However they are worded, all statements below give machine-learned estimates of the named method's results, not calculations or measurements. Some random noise has been added.

Property: binding energy for neutral defects (positive = bound); system: Mo on a lattice site neighboring interstitial Pt in diamond-cubic germanium (No. 227); ML-HSE06 value: 2.03 eV.
Checked the ML-HSE06 binding energy of the complex (isolated defects minus complex) for neutral defects for the complex formed by a Ru interstitial defect and a Cr interstitial defect in cubic Sc2O3 and got -0.1 eV.
In ML-r²SCAN, the segregation energy (minimum dopant energy over interface sites minus its energy within the semiconductor) associated with substitutional Sb at the interface of Zr5Si3 on Si(111) (remark: an idealized interface) is about -0.6 eV.
For the Co(0001)/Ta2O5(100) (B-type pentoxide structure) junction incorporating 2.5 atoms/nm² of S (remark: this method failed a lab check: a work of adhesion's change between two substrates), ML-r²SCAN+rVV10 gives the relaxed adhesion energy (work per area to split the interface, minimized over which surface keeps the impurity) as 0.5 J/m2.
Question: For the Cr-P pair (Cr_Ge–P_Ge) in zincblende Si0.5Ge0.5 (F-43m, compositionally ordered alloy), what is the binding energy (positive if they attract) (between neutral defects) in ML-HSE06? Answer: 0.85 eV.
Property: binding energy (positive if they attract) (between neutral defects); system: the complex formed by Na at an interstitial site and Mo at an interstitial site in Si; ML-HSE06 value: 0.9 eV.
Question: For the complex formed when one Li atom in an interstitial position joins a monovacancy with two Mg substituted in its first shell in α-Ge (remark: all defects neutral), what is the binding energy of the added interstitial in ML-HSE06? Answer: 1.4 eV.
For Cr in an interstitial position next to a C-for-Ge substitution in zinc blende SiGe (alloy with ordered site occupancy), ML-HSE06 gives the pairing energy for neutral pair from neutral constituents (energy released on pairing) as 0.53 eV.
In this work, the binding energy (positive if they attract) (between neutral defects) for the (Bi_Si + Ga_Si) complex in zinc-blende SiGe (modeled as an ordered alloy) at the ML-HSE06 level is 1.2 eV.
The predicted relaxed separation work (lower of the values for leaving the impurity on the film or on the substrate) for TiN(001) on TaSi2(10-11) (C40 structure) with 9.0 atoms of O per square nanometre between them (remark: this method has passed no lab check, and failed one on pairs that react), using ML-r²SCAN+rVV10, is about 1.8 J/m2.
ML-r²SCAN+rVV10 predicts the relaxed work of separation for the Sb(0001)/W2B(101) (CuAl2 structure) interface after the addition of an amount of F equivalent to 1.67 ML (remark: this method has passed no lab check, and failed one on pairs that react) to be about 0.3 J/m2.
Turning to an interstitial Li atom held at a vacancy with three S on neighbouring lattice sites in diamond cubic Si, the ML-HSE06 neutral-interstitial binding energy amounts to 2.2 eV.
With ML-HSE06, the association energy for neutral defects (energy cost of separating the pair) for the tungsten-zinc pair (W_i–Zn_Y) in cubic yttrium oxide (Ia-3, no. 206) is 5.40 eV.
The best-site segregation energy (interface minus semiconductor interior) that ML-r²SCAN assigns to substitutional Al on the Si site located at the Si(111)/Fe3Si boundary (remark: an idealized interface) is about -1.4 eV.
